Surrogate-model predictions

* theta-Al<sub>2</sub>O<sub>3</sub> (space group No. 12), silicon–nickel complex (Si<sub>Al</sub>–Ni<sub>i</sub>): surrogate hybrid DFT (HSE06) (remark: shallow levels aren't counted) (+/−) CTL above the VBM 5.84 eV
* monoclinic ZrO2 (space group P21/c), Sc on Zr's site next to interstitial Cr: surrogate hybrid DFT (HSE06) (remark: shallow levels aren't counted) (−/2−) CTL above the VBM 5.01 eV
* 3C-SiC (space group F-43m), Ag on Si's site next to O on C's site: estimated hybrid DFT (HSE06) (remark: shallow levels aren't counted) (+/0) CTL above the VBM 0.52 eV
* monoclinic HfO<sub>2</sub>, titanium–hydrogen complex (Ti<sub>Hf</sub>–H<sub>i</sub>): ML-hybrid DFT (HSE06) (remark: shallow levels aren't counted) (0/2−) CTL above the VBM 4.39 eV
* ordered Hf<sub>0.5</sub>Zr<sub>0.5</sub>O<sub>2</sub> (space group No. 7), zinc–oxygen complex (Zn<sub>Hf</sub>–O<sub>i</sub>), chemically ordered alloy: ML-predicted hybrid DFT (HSE06) (remark: shallow levels aren't counted) (0/2−) CTL above the VBM 1.57 eV